| compound | space group | method | estimated band gap [eV] |
|---|---|---|---|
| Li14Au12N13 | R3 | ML-r2SCAN | 0.00 |
| tetragonal Zn₄CuS₅ | P4̄m2, No. 115 | ML-optB86b-vdW | 0.00 |